Learned estimates of DFT results for materials that may not exist:

ZnFe₄Ti₃(101) surface [Pm, No. 6]
functional: ML-r²SCAN
chlorine adsorption energy calculated with the r²SCAN functional: -2.57 eV

K2MgV2ZnO8 [Imma], Mg and K on each other's sites, charge: 0
functional: ML-r²SCAN
energy required to interchange two atoms on nearby lattice sites: 2.55 eV